Estimates, from a fitted model

# ML-estimated bandgap [eV]; ML-estimated indentation hardness [GPa]; ML-estimated energy of formation [eV/atom]; ML-estimated bulk modulus [gigapascals]; ML-estimated Debye temperature [K]
CuAu<sub>2</sub>S<sub>4</sub> is 0.99 1.94 -0.09 46 200
Ni(BrO<sub>3</sub>)<sub>2</sub> is 3.88 3.18 -0.25 32 288
Pd<sub>0.02</sub>Rh<sub>0.98</sub>F<sub>3</sub> is 2.26 5.1 -1.69 52 337
Ca3Mn2S7 is 1.63 2.70 -1.51 51 316
NaYb(SbO<sub>3</sub>)<sub>2</sub> is 2.58 8.4 -2.24 100 387
Ti<sub>0.06</sub>Sn<sub>0.94</sub>O<sub>2</sub> is 3.91 11.7 -2.05 210 556
BiISe<sub>0.94</sub>S<sub>0.06</sub> is 1.33 0.72 -0.36 23 127
BaEr<sub>2</sub>CdSe<sub>5</sub> is 2.03 2.67 -1.85 53 210
K<sub>4</sub>Se<sub>2</sub>P<sub>2</sub>O<sub>13</sub> is 4.91 1.84 -1.90 30 307
Cu2CdGe0.34Sn0.66Se4 is 1.00 2.17 -0.43 61 225
Ge<sub>0.9</sub>Zr<sub>0.1</sub>O<sub>2</sub> is 4.96 11.0 -2.12 120 515
InTe<sub>3</sub>Sb is 0.40 0.84 -0.24 33 150
Cs<sub>2</sub>GdAgI<sub>0.81</sub>Br<sub>5.19</sub> is 3.61 0.80 -1.81 19 127
CrCuGeSe4 (Imma) is 0.70 2.99 -0.48 63 240
Dy<sub>2.4</sub>Tb<sub>0.6</sub>GaSe<sub>6</sub> is 1.83 3.39 -1.75 64 231
SnSi<sub>0.5</sub>C<sub>0.5</sub> is 0.72 6.5 0.23 90 346
Gd<sub>0.98</sub>Dy<sub>0.02</sub>H<sub>2</sub>NO<sub>5</sub> is 4.87 1.75 -1.59 57 343
AsTl<sub>2</sub>Se<sub>4</sub>Ga is 1.58 0.84 -0.41 23 142
K<sub>2</sub>FeSi<sub>3</sub>Se<sub>8</sub> (P2<sub>1</sub>) is 2.06 1.91 -0.83 22 190
Ge<sub>0.8</sub>SSn<sub>0.2</sub> is 1.45 1.27 -0.39 36 253
trigonal CsTa3Te2S12 (P-3m1, trigonal) is 1.51 1.98 -0.76 27 191
K<sub>3</sub>Gd<sub>2</sub>Cd<sub>3</sub>P<sub>5</sub> is 1.40 2.86 -0.80 44 257
BaGe5.6Si1.4P10 is 1.32 6.9 -0.26 50 353
Te<sub>0.9</sub>Se<sub>0.1</sub> is 0.47 0.83 -0.03 20 152